Surrogate-model predictions

ML-estimated HSE06 hybrid DFT run on monoclinic O2Zr, Na interstitial adjacent to Cl substituting for O finished: E_b (energy cost of separating the pair) for (Cl_O-Na_i)•••• formed from Cl_O••• + Na_i• = -0.27 eV
ML-HSE06 hybrid DFT run on GaN, Sr substituting for Ga adjacent to C substituting for N finished: E_b (energy cost of separating the pair) for E_F at the CBM = -1.13 eV
estimated HSE06 hybrid DFT run on m-HfO2, N interstitial adjacent to Ca substituting for Hf (remark: shallow levels aren't counted) finished: ε(+1/0) − E_v = 1.61 eV
ML-predicted HSE06 hybrid DFT run on h-BN (space group P63/mmc), S on N's site next to interstitial Mn (remark: shallow levels aren't counted) finished: ε(+3/+2) − E_v = 1.05 eV
ML-HSE06 hybrid DFT run on zinc-blende CdTe (space group F-43m), Al on Cd's site next to interstitial Cd finished: E_b (energy cost of separating the pair) for (Al_Cd-Cd_i)• formed from Al_Cd• + Cd_i× = 0.35 eV
ML-estimated HSE06 hybrid DFT run on theta-Al2O3, Sc substituting for Al adjacent to K substituting for Al (remark: shallow levels aren't counted) finished: ε(+1/0) − E_v = 0.54 eV
ML-predicted r2SCAN meta-GGA run on Si, vacancy-mediated Ba diffusion on the Si sublattice, +2 charge state finished: migration barrier = 2.6 eV
surrogate HSE06 hybrid DFT run on zinc-blende AsB, Fe substituting for B adjacent to Cd substituting for B (remark: shallow levels aren't counted) finished: ε(0/−2) − E_v = 1.13 eV
estimated HSE06 hybrid DFT run on wurtzite BeO (space group P6_3mc, No. 186), vanadium interstitial adjacent to a Ni interstitial finished: E_b (energy cost of separating the pair) for (Ni_i-vanadium_i)••••• formed from Ni_i•• + vanadium_i••• = -3.09 eV
estimated HSE06 hybrid DFT run on cubic Y2O3 (space group Ia-3), Se on O's site next to Zn on Y's site finished: E_b (energy cost of separating the pair) for (Se_O-Zn_Y)′ formed from Se_O× + Zn_Y′ = 1.25 eV
ML-estimated HSE06 hybrid DFT run on monoclinic Ga2O3, Be interstitial adjacent to Ta substituting for Ga (remark: shallow levels aren't counted) finished: ε(+3/+2) − E_v = 2.9 eV
ML-HSE06 hybrid DFT run on quartz-type GeO2, Co interstitial adjacent to Ba substituting for Ge finished: E_b (energy cost of separating the pair) for (Ba_Ge-Co_i)• formed from Ba_Ge× + Co_i• = 2.51 eV